## LiZnGaAs$_2$ (lithium zinc gallium arsenide) in P$\bar{4}$m2
ML-r²SCAN results
isotopically pure average lattice thermal conductivity at room temperature (r2SCAN, BTE): 7.2 W/mK